Surrogate-model predictions

According to surrogate HSE06, Cd replacing a B atom paired with a vacant As site in zinc-blende BAs has a binding energy for all-neutral constituents of 3.32 eV.

At the ML-HSE06 level, Zn on the Ge sublattice adjacent to a single Ga atom replacing Ge in rutile GeO2 (P42/mnm) shows a binding energy evaluated at the conduction band's bottom of -0.79 eV.

According to ML-estimated HSE06, a Cr_i interstitial beside Na substituting for Mg in rock-salt MgO has a binding energy, neutral complex from neutral partners of 5.44 eV.

According to estimated r2SCAN, copper migration by the interstitial mechanism in SiO2 (P3221) (α-quartz, charge +2) has an energy barrier for diffusion (excluding formation) of 0.13 eV.

According to ML-HSE06, Br substituting O and migrating via a O vacancy [+1] in Al2O3 (R-3c) (corundum) has a migration barrier of 4.69 eV.

At the estimated HSE06 level, Al on Ga's site next to Al on Ga's site in zinc-blende GaAs shows a binding energy (attraction positive) for Al_Ga(0) + Al_Ga(0) → Al_Ga–Al_Ga(0) of -0.04 eV.

According to ML-estimated HSE06, interstitially diffusing Mn carrying total charge +3 in InP (F-43m) (zinc-blende) has an activation energy for migration of 1.23 eV.

According to surrogate HSE06, the nearest-neighbour pair of the B-on-C substitution and the C monovacancy in diamond (C) (remark: shallow levels aren't counted) has an energy of the -2/-3 transition above the valence band top of 4.78 eV.

At the ML-estimated HSE06 level, Ta at a Zr site paired with a Be interstitial in monoclinic ZrO2 (P21/c) (remark: shallow levels aren't counted) shows a thermodynamic charge transition level (0/-1) from the valence band of 4.92 eV.

According to ML-estimated HSE06, zirconium in place of one aluminum atom next to a vacancy on the arsenic site in zinc-blende AlAs (F-43m) (remark: shallow levels aren't counted) has a ε(-1/-2) measured down from the conduction band edge of 0.04 eV.

At the surrogate HSE06 level, the Cl_N-Sn_Ga complex in wurtzite GaN (remark: shallow levels aren't counted) shows a location of ε(+3/+1) above the valence band edge of 2.13 eV.

At the ML-estimated r2SCAN level, Ga on Si moving with a neighbouring V_Si with charge -2 in silicon shows a migration enthalpy of 1.31 eV.